Approximate values: calculated results with some random noise added.

For reference, the approximate HSE migration barrier Em in the [0 0 1] direction for Sc migration by the vacancy mechanism in ZrO2 (P21/c, monoclinic, on Zr's site, paired with a vacancy of Zr, charge -5) (remark: The guest and the vacancy have formal charges of one sign, so they may repel, and be kept together only by the definition) is about 2.38 eV.
The predicted migration barrier Em in the [0 1 0] direction for diffusion of O-site C via O vacancies in anatase titanium(IV) oxide (I41/amd, No. 141, neutral charge state), using approximate r²SCAN, is about 1.71 eV.
With exchange and correlation described by approximate r²SCAN, the strongest segregation energy for Ga-doped Ni at 450 K is -0.03 eV.
The approximate HSE prediction for the pair binding energy for neutral defects (positive means attraction) of B on Si's site next to a vacancy of Si in diamond cubic Si (Fd-3m) is about 0.7 eV.
The value we adopt for the approximate r²SCAN upper bound on the 3D migration barrier of Ta migration by the interstitial mechanism in HfO2 (P21/c, monoclinic, charge +2, unpaired electrons: 1) is 2.62 eV.
Going by approximate HSE, the migration energy (Em) for three-dimensional transport for Br_i migration in diamond-cubic elemental silicon (Fd-3m, No. 227, 1+ charge state) (remark: The program warned of excitonic_instability at the lowest form or on the highest hop, so an electronic state may not be the lowest; At the highest saddle the closed shell isn't the lowest electronic state; If the spin changes on the way, to 2 unpaired electrons, the barrier in r2SCAN in the smaller cell could be as low as 1.60 eV) should be 1.94 eV.
With approximate PBE0, the (2-/4-) defect level above the top of the valence band for the vacancy–vacancy complex (V_O–V_O) in corundum (aluminum(III) oxide) (remark: v_O–v_O(-4) may not be converged; the host may rearrange around v_O–v_O(-4)) is 8.81 eV.
For O_i migration in bulk 2H-moly disulfide (P63/mmc, No. 194, neutral charge state), we find the approximate r²SCAN upper bound on the 3D migration barrier to be 3.17 eV.
In the approximate HSE description of the In–Ni complex (In_Si–Ni_i) in diamond cubic elemental silicon, the pair binding energy for neutral defects (positive means attraction) is 0.51 eV.
System: diffusion of Si-site Al via Si vacancies in diamond-cubic elemental silicon (Fd-3m, No. 227, 1- charge state) (remark: In r2SCAN, at the lowest form, the triplet lies only +0.06 eV from the closed shell before it relaxes, and it has a path only in the smaller cell); functional: approximate r²SCAN; migration energy (Em) for three-dimensional transport: 1.7 eV.
With approximate r²SCAN, the migration energy (Em) for three-dimensional transport for Na_i migration in zinc-blende cadmium(II) telluride (F-43m, No. 216, 1+ charge state) is 0.4 eV.
The approximate r²SCAN prediction for the lowest energy found relative to the nearest-neighbour configuration for defects 4.7 Å apart in charge state -2 of the Cu–N complex (Cu_Ga–N_As) in zinc-blende gallium monoarsenide (F-43m, No. 216) is about 0.31 eV.
Within approximate r²SCAN, the strongest segregation energy for O in Cu at 600 K comes to about -1.18 eV.
